These calculated values have been blurred a little, so none is exact

approximate r2SCAN gives La migration by the interstitial mechanism in TiO2 in I41/amd (anatase, charge +3) a migration barrier (within the (0 0 1) plane) of 1.09 eV.

approximate HSE06 gives arsenic replacing a nitrogen atom in wurtzite AlN (remark: As_N can rearrange into a lower defect) a transition level above valence band (+1/0) of 1.37 eV.

approximate HSE06 predicts that the nearest-neighbour configuration of F on the O sublattice and C on the O sublattice in bixbyite In2O3 in Ia-3 (remark: the host may rearrange around C_O–F_O(+5); C_O–F_O(+5) may not be converged; the host may rearrange around C_O(+4)) has an association energy for C_O(+4) + F_O(+1) → C_O–F_O(+5) of -1.34 eV.

approximate r2SCAN gives W_int carrying total charge +2 in GaAs (zinc-blende, unpaired electrons: 2) (remark: The search reached its limit of time before it had tried every likely hop, so a lower path is likelier than usual; If the spin changes on the way, to 4 unpaired electrons, the barrier in r2SCAN could be as low as 1.17 eV; If the spin changes on the way, to 4 unpaired electrons, the barrier in HSE06 could be as low as 1.24 eV) an activation energy for migration (in all three dimensions) of 1.53 eV.

approximate HSE06 predicts that Mg on Hf's site next to Y on Zr's site in Hf0.5Zr0.5O2 in hafnia's polar orthorhombic form, with Hf and Zr in alternate (001) planes (remark: the host may rearrange around Mg_Hf–Y_Zr(0); the host may rearrange around Mg_Hf(0)) has a binding energy (positive if they attract) (between neutral defects) of 0.68 eV.

approximate HSE06 predicts that La substituting for Ca and a vacancy left by a missing Ca atom on neighbouring sites in fluorite CaF2 (remark: the host may rearrange around La_Ca–v_Ca(+1); the host may rearrange around v_Ca(0)) has a binding energy associated with La_Ca(+1) + v_Ca(0) → La_Ca–v_Ca(+1) of 0.13 eV.

approximate HSE06 predicts that Mg on Hf's site next to interstitial H in HfO2 in Pca21 (remark: the host may rearrange around Mg_Hf(0)) has a binding energy of the neutral pair of 5.35 eV.

approximate HSE06 predicts that Si on the Zr site beside a C atom occupying an O site in monoclinic ZrO2 (remark: the host may rearrange around C_O–Si_Zr(+6); C_O–Si_Zr(+6) may not be converged) has a ε(+6/+4) − E_V of 1.96 eV.

approximate HSE06 predicts that the 1NN complex of the V_Sc defect with the H interstitial in bixbyite Sc2O3 has a (0/-2) level measured from the valence band maximum of 1.01 eV.

approximate HSE06 predicts that the nearest-neighbour pair of an empty O lattice site and Sc substituting for Ce in fluorite CeO2 has a defect-pair binding energy for Sc_Ce(0) + v_O(+2) → Sc_Ce–v_O(+2) of 0.67 eV.

approximate HSE06 gives Al occupying one Mg site paired with Ti at a site normally held by Mg at nearest-neighbour distance in MgO in Fm-3m a transition level above valence band (+1/0) of 6.29 eV.

approximate HSE06 gives vanadium on the Si site paired with Cl on the C site in 4H-carborundum in P6₃mc, hexagonal an E_b for neutral pair from neutral constituents (positive if bound) of 2.26 eV.

approximate HSE06 gives the Zr_Si-Cu_i complex in low quartz (SiO2) a binding energy (positive if they attract) (Zr_Si(0) + Cu_i(+1) → Zr_Si–Cu_i(+1)) of 1.04 eV.

approximate r2SCAN gives mobile interstitial Zn in charge state +2 in Al2O3 in R-3c (corundum) a diffusion barrier (in all three dimensions) of 1.67 eV.

approximate HSE06 gives Be on C's site next to Mg on C's site in diamond a binding energy (attraction positive) for Be_C(-1) + Mg_C(+1) → Be_C–Mg_C(0) of 6.19 eV.

approximate HSE06 predicts that substitutional F on the O sublattice next to Y at a La site in hexagonal La2O3 has a binding energy (attraction positive) for F_O(+1) + Y_La(0) → F_O–Y_La(+1) of 0.1 eV.